Machine-learning estimates for known or invented materials.

crystal & symmetry & theory & VBM depth below vacuum [eV] \\
\hline
Ba$_3$Lu(BS$_3$)$_3$(3-2-12) surface & R-3 & ML-r²SCAN & 5.47 \\